Estimates, from a fitted model

Columns: ML-estimated heat of formation [eV/atom]; ML-estimated thermal conductivity [W/(m K)]
orthorhombic AlH (aluminum hydride) (Cccm) is -0.02, 26.4
CdSeO4 is -1.09, 3.83
Ca2Cl10PtTi is -1.88, 0.84
Ce2NI3 is -1.86, 1.19
Mo-Ni compound Mo1.6Ni0.4 is 0.01, 18.1
Rb2Al3Bi4Br23 (rubidium aluminum bismuth bromide) is -1.11, 0.312
Cd0.96Zn0.04Te (cadmium zinc telluride) is -0.51, 3.36
BiS0.34Se0.66I is -0.37, 0.58
La6Mo10O39 is -2.58, 2.12
Mo-Rh compound Mo2Rh is -0.06, 25.7
Sm0.97Nd0.03CoO2.982 is -2.61, 3.87
Sn7Cl16 is -1.13, 0.76
ZnCo2S4 (zinc cobalt sulfide) is -0.62, 5.5
CP2O6 is -1.99, 5.4
Mn3OF is -1.48, 6.3
AgNiICl2 is -0.67, 0.73